Surrogate-model predictions

When Nb on Al's site next to Sc on Al's site in wurtzite AlN (P63mc) is calculated with ML-predicted DFT-HSE06 (remark: shallow levels aren't counted), the (0/−1) charge transition level above the VBM is 5.12 eV.
When a Mo atom occupying a Ga lattice site neighboring a Mo atom occupying a Ga lattice site in monoclinic Ga₂O₃ is calculated with ML-predicted DFT-HSE06 (remark: shallow levels aren't counted), the (+2/+1) charge transition level above the VBM is 2.72 eV.